Surrogate-model predictions

monoclinic HfO2 (space group P21/c), Ti on Hf's site next to interstitial H
functional: surrogate HSE
association energy (> 0 is attractive) for Fermi energy at mid-gap: 0.2 eV

4H-carborundum, B–Ag complex ($\mathrm{B_{C}}$–$\mathrm{Ag_{Si}}$)
functional: surrogate HSE
remark: shallow levels aren't counted
(-2/-1) level relative to the valence band maximum: 1.61 eV